Approximate values from a learned model for materials that may not exist (not first-principles results):

GaP0.3125As0.6875/In0.125Al0.875As0.0625P0.9375 heterojunction, pseudomorphic on GaAs(110) by ML-HSE06 + SOC (remark: this method failed a lab check) -> valence band discontinuity ΔEv (positive if higher in the first layer) 0.7 eV